film of magnesium sulfide (100) [Fm-3m] on cadmium silicon arsenide (110) [I-42d] / ML-r2SCAN+rVV10 with HSE06 band edges / valence band offset E_v(MgS) − E_v(CdSiAs2) -1.66 eV
P63/mmc InGaO3(11-20) on R-3m Sr3V2O8(01-12) / ML-r2SCAN+rVV10 with HSE06 band edges / valence band offset E_v(InGaO3) − E_v(Sr3V2O8) 0.37 eV
P43212 ZnP2(001) on C2/c YNbO4(010) / ML-r2SCAN+rVV10 with HSE06 band edges / valence band offset E_v(ZnP2) − E_v(YNbO4) 3.43 eV
film of V2MoO8(010) [Cmm2] on xenon difluoride (110) [I4/mmm] / ML-r2SCAN+rVV10 with HSE06 band edges / valence band offset E_v(V2MoO8) − E_v(XeF2) 0.15 eV
film of CaGeN2(101) [I-42d] on copper cadmium germanium selenide (001) [I-42m] / ML-r2SCAN+rVV10 with HSE06 band edges / valence band offset E_v(CaGeN2) − E_v(Cu2CdGeSe4) -0.63 eV
film of cadmium tin phosphide (110) [I-42d] on potassium bromide (110) [Fm-3m] / ML-r2SCAN+rVV10 with HSE06 band edges / valence band offset E_v(CdSnP2) − E_v(KBr) 2.38 eV
film of strontium disulfide (100) [I4/mcm] on magnesium telluride (10-10) [P6_3mc] / ML-r2SCAN+rVV10 with HSE06 band edges / valence band offset E_v(SrS2) − E_v(MgTe) 0.50 eV
film of indium phosphate (011) [Cmcm] on Ca3BN3(110) [P4/mmm] / ML-r2SCAN+rVV10 with HSE06 band edges / valence band offset E_v(InPO4) − E_v(Ca3BN3) -3.52 eV
film of RbDyS2(10-11) [R-3m] on zinc sulfide (100) [F-43m] / ML-r2SCAN+rVV10 with HSE06 band edges (remark: 4f levels left out) / valence band offset E_v(RbDyS2) − E_v(ZnS) -0.21 eV
film of germanium monosulfide (001) [Pnma] on zinc gallium telluride (100) [I-4] / ML-r2SCAN+rVV10 with HSE06 band edges / valence band offset E_v(GeS) − E_v(ZnGa2Te4) 0.58 eV
film of lithium cyanamide (101) [I4/mmm] on lanthanum oxyfluoride (100) [P4/nmm] / ML-r2SCAN+rVV10 with HSE06 band edges / valence band offset E_v(Li2CN2) − E_v(LaOF) 1.25 eV
P41212 SiO2(101) on Amm2 BaTiO3(100) / ML-r2SCAN+rVV10 with HSE06 band edges / valence band offset E_v(SiO2) − E_v(BaTiO3) -1.35 eV
Cmcm La3TaO7(100) on P63/mmc WSe2(0001) / ML-r2SCAN+rVV10 with HSE06 band edges / valence band offset E_v(La3TaO7) − E_v(WSe2) 0.22 eV
P42/mcm AgTaF6(001) on P42/nmc ZrO2(101) / ML-r2SCAN+rVV10 with HSE06 band edges / valence band offset E_v(AgTaF6) − E_v(ZrO2) -0.37 eV
film of lanthanum oxybromide (001) [P4/nmm] on ruthenium diantimonide (010) [Pnnm] / ML-r2SCAN+rVV10 with HSE06 band edges / valence band offset E_v(LaOBr) − E_v(RuSb2) -2.52 eV
film of bismuth sulfide (100) [Pnma] on TaRuSb(100) [F-43m] / ML-r2SCAN+rVV10 with HSE06 band edges / valence band offset E_v(Bi2S3) − E_v(TaRuSb) -1.01 eV
film of zinc oxide (11-20) [P6_3mc] on zinc telluride (110) [F-43m] / ML-r2SCAN+rVV10 with HSE06 band edges / valence band offset E_v(ZnO) − E_v(ZnTe) -1.90 eV
film of copper gallium sulfide (110) [I-42d] on barium titanate (100) [P4mm], coincidence cell 2 / ML-r2SCAN+rVV10 with HSE06 band edges / valence band offset E_v(CuGaS2) − E_v(BaTiO3) 1.99 eV
film of zinc selenide (111)A [F-43m] on xenon(100) [Fm-3m] / ML-r2SCAN+rVV10 with HSE06 band edges / valence band offset E_v(ZnSe) − E_v(Xe) 2.64 eV
film of boron arsenide (110) [F-43m] on copper indium sulfide (110) [I-42d] / ML-r2SCAN+rVV10 with HSE06 band edges / valence band offset E_v(BAs) − E_v(CuInS2) 0.64 eV
film of cadmium tin phosphide (110) [I-42d] on magnesium germanium arsenide (001) [I-42d] / ML-r2SCAN+rVV10 with HSE06 band edges / valence band offset E_v(CdSnP2) − E_v(MgGeAs2) -0.18 eV
film of cesium auride (110) [Pm-3m] on cobalt(II) fluoride (100) [P4_2/mnm] / ML-r2SCAN+rVV10 with HSE06 band edges / valence band offset E_v(CsAu) − E_v(CoF2) 2.40 eV
film of barium magnesium fluoride (010) [Cmc2_1] on rubidium hexachlorostannate (111) [Fm-3m] / ML-r2SCAN+rVV10 with HSE06 band edges / valence band offset E_v(BaMgF4) − E_v(Rb2SnCl6) -1.94 eV
film of silver oxide (110) [Pn-3m] on strontium selenide (100) [Fm-3m] / ML-r2SCAN+rVV10 with HSE06 band edges / valence band offset E_v(Ag2O) − E_v(SrSe) -0.11 eV
F-43m AlSb(110) on Pnma Sr3GeO(100) / ML-r2SCAN+rVV10 with HSE06 band edges / valence band offset E_v(AlSb) − E_v(Sr3GeO) -0.68 eV
I4/mmm Ba2ZnN2(001) on I-42d CuInSe2(110), fit 2 / ML-r2SCAN+rVV10 with HSE06 band edges / valence band offset E_v(Ba2ZnN2) − E_v(CuInSe2) 0.51 eV
Ibam Ba2ZnBi2(011) on C2221 Y3TaO7(100), fit 3 / ML-r2SCAN+rVV10 with HSE06 band edges / valence band offset E_v(Ba2ZnBi2) − E_v(Y3TaO7) 4.18 eV
film of magnesium sulfide (100) [Fm-3m] on RbPrSe2(10-14) [R-3m] / ML-r2SCAN+rVV10 with HSE06 band edges (remark: 4f levels left out) / valence band offset E_v(MgS) − E_v(RbPrSe2) -0.62 eV
film of Bi2GeO5(110) [Cmc2_1] on sodium iodide (100) [Fm-3m] / ML-r2SCAN+rVV10 with HSE06 band edges / valence band offset E_v(Bi2GeO5) − E_v(NaI) -1.02 eV
film of sodium chloride (100) [Fm-3m] on CsS(010) [Immm] / ML-r2SCAN+rVV10 with HSE06 band edges / valence band offset E_v(NaCl) − E_v(CsS) -3.28 eV
film of molybdenum disulfide (0001) [P6_3/mmc] on CuBS2(103) [I-42d] / ML-r2SCAN+rVV10 with HSE06 band edges / valence band offset E_v(MoS2) − E_v(CuBS2) 0.07 eV
Fm-3m CaO(100) on F-43m TbNiSb(110) / ML-r2SCAN+rVV10 with HSE06 band edges (remark: 4f levels left out) / valence band offset E_v(CaO) − E_v(TbNiSb) -3.40 eV